ML-r2SCAN gives Si-B-Zn-Ca-O glass (cation ratio Si:B:Zn:Ca = 60:19:15:6) (remark: a learned potential made the glass) a static relative permittivity εr of 5.2.
ML-r2SCAN gives silicon-carbon-nitrogen-oxygen glass (22 at.% Si, 22 at.% C, 14 at.% N and 42 at.% O, density 1.831 g/cm³) (remark: a learned potential made the glass) a static relative permittivity εr of 4.8.
ML-r2SCAN predicts that Si16.1Al9.2B8.8La6O43.1N16.8 glass (remark: a learned potential made the glass) has a static relative permittivity εr of 9.
ML-r2SCAN gives Si22.2Zr8.1Ge6.7O40.9N22 glass (remark: a learned potential made the glass) a static relative permittivity εr of 9.
ML-r2SCAN predicts that La-Ta-Ti-Al-O glass (cation ratio La:Ta:Ti:Al = 63:21:11:5) (remark: a learned potential made the glass) has a static relative permittivity εr of 23.
ML-r2SCAN predicts that aluminum-hydrogen glass (88 at.% Al and 12 at.% H, density 2.391 g/cm³) (remark: a learned potential made the glass) has a static relative permittivity εr of 16.
ML-r2SCAN predicts that In-Ti-Ga-O glass (cation ratio In:Ti:Ga = 62:21:17) (remark: a learned potential made the glass) has a static relative permittivity εr of 18.
ML-r2SCAN gives In-Zr-Sn-O glass (cation ratio In:Zr:Sn = 37:34:29) (remark: a learned potential made the glass) a static relative permittivity εr of 18.
ML-r2SCAN gives amorphous Ti80N20 at 1.901 g/cm³ (remark: a learned potential made the glass) a static relative permittivity εr of 16.
ML-r2SCAN gives (Al0.97B0.03)2O3 glass (remark: a learned potential made the glass) a static relative permittivity εr of 8.
ML-r2SCAN gives Ge-In-Zn-O glass (cation ratio Ge:In:Zn = 38:32:30) (remark: a learned potential made the glass) a static relative permittivity εr of 12.
ML-r2SCAN gives germanium-arsenic-antimony-selenium glass (12 at.% Ge, 10 at.% As, 7 at.% Sb and 71 at.% Se) (remark: a learned potential made the glass) a static relative permittivity εr of 11.
ML-r2SCAN predicts that amorphous Mo77Al23 oxide (remark: a learned potential made the glass) has a static relative permittivity εr of 10.
ML-r2SCAN predicts that cobalt-molybdenum-nitrogen-hydrogen glass (61 at.% Co, 13 at.% Mo, 17 at.% N and 9 at.% H, density 2.253 g/cm³) (remark: a learned potential made the glass) has a static relative permittivity εr of 15.
ML-r2SCAN predicts that amorphous Zn44In32Ir18Si6 oxide (remark: a learned potential made the glass) has a static relative permittivity εr of 15.
ML-r2SCAN gives SiC2.034N0.414 glass (density 2.359 g/cm³) (remark: a learned potential made the glass) a static relative permittivity εr of 12.
ML-r2SCAN predicts that amorphous La54Al46 oxynitride with 27% N (remark: a learned potential made the glass) has a static relative permittivity εr of 20.
ML-r2SCAN predicts that amorphous Si56N44 oxide (remark: a learned potential made the glass) has a static relative permittivity εr of 5.1.
ML-r2SCAN gives Zr27.9Hf4.8La1.7O60.3N5.2 glass (remark: a learned potential made the glass) a static relative permittivity εr of 24.
ML-r2SCAN predicts that Ga-Al-Nb-Si-O glass (cation ratio Ga:Al:Nb:Si = 34:29:20:17) (remark: a learned potential made the glass) has a static relative permittivity εr of 10.
ML-r2SCAN gives indium-germanium-silicon-selenium glass (11 at.% In, 27 at.% Ge, 20 at.% Si and 42 at.% Se) (remark: a learned potential made the glass) a static relative permittivity εr of 17.
ML-r2SCAN gives Mg/Nb-doped HfO2 glass (10 cation % Mg and 7 cation % Nb) (remark: a learned potential made the glass) a static relative permittivity εr of 19.
ML-r2SCAN predicts that amorphous Al93Si7 oxynitride with 41% N (remark: a learned potential made the glass) has a static relative permittivity εr of 9.
ML-r2SCAN gives amorphous Ga89Se11 oxide (remark: a learned potential made the glass) a static relative permittivity εr of 11.